Estimated by a model fitted to DFT

Sr-terminated SrMoO3(001) (cubic perovskite type)/Cu3Au(111) interface
functional: surrogate r2SCAN+rVV10
remark: this method has passed no lab check, and failed one on pairs that react
work of separation: 1.27 J/m²

Pm-3m RuAl(100) on I41/amd Sn(100)
functional: surrogate r2SCAN+rVV10
work of separation: 4.37 J/m²

hexagonal TaS2(0001) deposited on orthorhombic ScAlN2(110) [wurtzite (10-10)]
functional: surrogate r2SCAN+rVV10
remark: this method failed a lab check: work of separation
work of separation: 0.84 J/m²

P21212 Pd7Se4(010) on I-42d CuAlSe2(101)
functional: surrogate r2SCAN+rVV10
remark: this method failed a lab check: work of separation
work of separation: 1.05 J/m²

trigonal AgScSe2(10-10) deposited on tetragonal Bi2OS2(001)
functional: surrogate r2SCAN+rVV10
work of separation: 0.49 J/m²

Pbcn V2C(110) on R-3c ScBO3(10-14)
functional: surrogate r2SCAN+rVV10
remark: this method failed a lab check: work of separation
work of separation: 2.14 J/m²

tetragonal CdZnTe2(001) [zincblende (100)] deposited on trigonal SnS2(0001)
functional: surrogate r2SCAN+rVV10
work of separation: 0.23 J/m²

cubic ZnSe(110) deposited on cubic CoCr2O4(110)
functional: surrogate r2SCAN+rVV10
work of separation: 1.12 J/m²